A fitted model's guesses for materials that may not exist.

compound  space group  case  functional  remark  result
tetragonal Hf2Pd2AlSb  No. 122  substitutional iron impurity at the antimony site (Fe_Sb), in the growth that favours it most  ML-r2SCAN with HSE06 band edges  further charges may be stable  defect formation energy with EF halfway between the VBM and CBM 3.01 eV
orthorhombic PbO  No. 57  substitutional chlorine impurity at the oxygen site (Cl_O), in the growth that favours it most  ML-r2SCAN+rVV10 with HSE06 band edges  further charges may be stable  defect formation energy with EF halfway between the VBM and CBM 0.95 eV
tetragonal Cd2SnSiP4  No. 82  substitutional magnesium impurity at the cadmium site (Mg_Cd)  an ML model of the study of a defect (r2SCAN, against HSE06's band edges, with one trapped carrier's self-interaction removed)  further charges may be stable  E_form (mid-gap Fermi level, growth conditions favoring the defect) 0.07 eV
rhombohedral Sr7Te2Se7S5  No. 146  substitutional europium impurity at the strontium site (Eu_Sr), in the growth that favours it most  ML-r2SCAN with HSE06 band edges  further charges may be stable  defect formation energy with EF halfway between the VBM and CBM 0.11 eV
rhombohedral Be2SiO4  No. 148  chlorine interstitial (Cl_i)  an ML model of the study of a defect (r2SCAN, against HSE06's band edges)  further charges may be stable  E_form (mid-gap Fermi level, growth conditions favoring the defect) 5.11 eV
tetragonal CaMoO4  No. 88  substitutional phosphorus impurity at the molybdenum site (P_Mo), in the growth that favours it most  ML-r2SCAN with HSE06 band edges  further charges may be stable  defect formation energy with EF halfway between the VBM and CBM 0.87 eV
LuNbO4  I41/a  Lu on Nb's site, in the growth that favours it most  ML-r2SCAN with HSE06 band edges  further charges may be stable  defect formation energy with EF halfway between the VBM and CBM -0.20 eV
tetragonal BeCdGe2As4  No. 82  germanium antisite on the cadmium site (Ge_Cd), in the growth that favours it most  ML-r2SCAN+rVV10 with HSE06 band edges  further charges may be stable  defect formation energy with EF halfway between the VBM and CBM 1.04 eV
orthorhombic HoSeBr  No. 59  boron interstitial (B_i)  an ML model of the study of a defect (r2SCAN+rVV10, against HSE06's band edges)  further charges may be stable  E_form (mid-gap Fermi level, growth conditions favoring the defect) 3.58 eV
orthorhombic CuSbSe2  No. 62  substitutional chlorine impurity at the selenium site (Cl_Se), in the growth that favours it most  ML-r2SCAN+rVV10 with HSE06 band edges  further charges may be stable  defect formation energy with EF halfway between the VBM and CBM 0.76 eV
tetragonal LiInTe2  No. 122  indium antisite on the tellurium site (In_Te), in the growth that favours it most  ML-r2SCAN+rVV10 with HSE06 band edges  further charges may be stable  defect formation energy with EF halfway between the VBM and CBM 2.13 eV
tetragonal BaZn3TeS3  No. 125  substitutional strontium impurity at the barium site (Sr_Ba), in the growth that favours it most  ML-r2SCAN with HSE06 band edges  further charges may be stable  defect formation energy with EF halfway between the VBM and CBM 0.03 eV
NbRuSb  F-43m  Ru vacancy, in the growth that favours it most  ML-r2SCAN with HSE06 band edges  further charges may be stable  defect formation energy with EF halfway between the VBM and CBM 1.72 eV
monoclinic YNbO4  No. 15  hydrogen interstitial (H_i)  an ML model of the study of a defect (r2SCAN, against HSE06's band edges)  further charges may be stable  E_form (mid-gap Fermi level, growth conditions favoring the defect) 0.74 eV
tetragonal ZnBeSe2  No. 122  substitutional iron impurity at the zinc site (Fe_Zn), in the growth that favours it most  ML-r2SCAN with HSE06 band edges  further charges may be stable  defect formation energy with EF halfway between the VBM and CBM 0.33 eV
trigonal SnSr3F8  No. 162  strontium vacancy defect (Vac_Sr), in the growth that favours it most  ML-r2SCAN with HSE06 band edges  further charges may be stable  defect formation energy with EF halfway between the VBM and CBM -0.70 eV
monoclinic Al4(P2S6)3  No. 5  sodium interstitial (Na_i), in the growth that favours it most  ML-r2SCAN+rVV10 with HSE06 band edges  further charges may be stable  defect formation energy with EF halfway between the VBM and CBM 1.01 eV
Na5AgP2  Pmn21  Na vacancy, in the growth that favours it most  ML-r2SCAN+rVV10 with HSE06 band edges  further charges may be stable  defect formation energy with EF halfway between the VBM and CBM 0.68 eV
rhombohedral LaBi3Sn3Se3S9  No. 161  substitutional arsenic impurity at the selenium site (As_Se), in the growth that favours it most  ML-r2SCAN with HSE06 band edges  further charges may be stable  defect formation energy with EF halfway between the VBM and CBM 0.79 eV
K4TiO4  Pnna  K vacancy, in the growth that favours it most  ML-r2SCAN with HSE06 band edges  further charges may be stable  defect formation energy with EF halfway between the VBM and CBM 0.10 eV
orthorhombic Cu2GeS3  No. 36  germanium self-interstitial (Ge_i), in the growth that favours it most  ML-r2SCAN with HSE06 band edges  further charges may be stable  defect formation energy with EF halfway between the VBM and CBM 2.69 eV
rhombohedral BaTiF6  No. 166  substitutional lanthanum impurity at the barium site (La_Ba), in the growth that favours it most  ML-r2SCAN with HSE06 band edges  further charges may be stable  defect formation energy with EF halfway between the VBM and CBM -1.56 eV
AgGaSi2P4  I-42m  C on P's site, in the growth that favours it most  ML-r2SCAN with HSE06 band edges  further charges may be stable  defect formation energy with EF halfway between the VBM and CBM 1.83 eV